Estimates, from a fitted model

Columns: ML-estimated zero-frequency dielectric constant; ML-estimated rigidity modulus [GPa]; ML-estimated fundamental gap [electron-volts]
GdAl3Zn4O10 is 9.5 60 4.6
LaCa4Sb3O10 is 12.3 31 3.5
SRh2O6 is 8.5 53 2.2
Sc2CoS4 is 13.9 34 1.6
P6_3/mmc SnTe0.8Se1.2 is 23.8 16 0.64
Nb2HfMgO8 is 21.9 72 4.4
Tl2Te4O9 is 23.5 17 3.3
CoTi2MnO6 is 21.6 70 2.0
CoRbO2 is 9.1 27 1.4
Na3BiS3 is 15.4 15 2.1
Ca3CO5 is 10.6 38 6.1
HfBaTe3 is 31.5 21 0.47
Y2TiCoO6 is 21.9 80 1.9
Li2P2HgO7 is 8.1 28 4.4
Ca0.94Cr0.06Cl2 is 6.1 14 5.1
SrHf0.6Ti0.4O3 is 55 100 3.6